Machine-learning estimates, not calculations

Formula	Space group	Case	Functional	Result
HfO2	Pca21	Zr substituting for Hf next to a Co atom at an interstitial site	ML-predicted HSE06	binding energy associated with Zr_Hf(0) + Co_i(0) → Zr_Hf–Co_i(0) 0.1 eV
α-Al2O3	R-3c	Be on Al's site next to interstitial Cu	ML-predicted HSE06	fixed-charge binding energy for Be_Al(-1) + Cu_i(+2) → Be_Al–Cu_i(+1) 1.73 eV